Estimated by a model fitted to DFT

Within ML-predicted r2SCAN+rVV10, I4/mmm TiAl3(001) on R-3m PtCoO2(0001) is found to have a work of interfacial separation of 6.58 J/m^2.
I4/mcm Zr2Si(211) covered by Pm-3m RuAl(111) was studied in ML-predicted r2SCAN+rVV10, where its work of interfacial separation equals 5.06 J/m^2.
In(101) on B2O3(01−11) (trigonal boria structure) was studied in ML-predicted r2SCAN+rVV10 (remark: this method failed a lab check: a work of adhesion's change between two substrates), where its work of separation (WoS) equals 0.24 J/m^2.
I-4 ZnIn2Se4(001) on Pm-3m SrTiO3(100) was studied in ML-predicted r2SCAN+rVV10, where its work of interfacial separation equals 1.02 J/m^2.
Fd-3m ZrW2(110) on I-42m Cu2HgGeS4(110) was studied in ML-predicted r2SCAN+rVV10 (remark: this method failed a lab check: work of separation), where its work of interfacial separation equals 3.54 J/m^2.
Within ML-predicted r2SCAN+rVV10, P4/nmm LaOF(101) on Fd-3m Ge(111) is found to have a work of interfacial separation of 1.16 J/m^2.
Pm-3m ThTe(110) covered by P6_3/mmc Mg(10-10) was studied in ML-predicted r2SCAN+rVV10, where its work of interfacial separation equals 1.32 J/m^2.
R-3m Bi(01-12) covered by Pm-3m TbMg(110) was studied in ML-predicted r2SCAN+rVV10, where its work of interfacial separation equals 1.63 J/m^2.
Pmmm KAuO2(010) covered by Pm-3m LaMg(110) was studied in ML-predicted r2SCAN+rVV10 (remark: this method failed a lab check: work of separation), where its work of interfacial separation equals 1.59 J/m^2.
Within ML-predicted r2SCAN+rVV10, I41/amd YSi2(001) on Ccce AuSn4(010) is found to have a work of interfacial separation of 1.18 J/m^2.
I4/mmm SrO2(001) covered by Pnma Ni2Si(100) was studied in ML-predicted r2SCAN+rVV10 (remark: this method failed a lab check: work of separation), where its work of interfacial separation equals 2.68 J/m^2.
P4/mmm TiAl(110) on Pm-3m ScAl3(100) was studied in ML-predicted r2SCAN+rVV10, where its work of interfacial separation equals 3.93 J/m^2.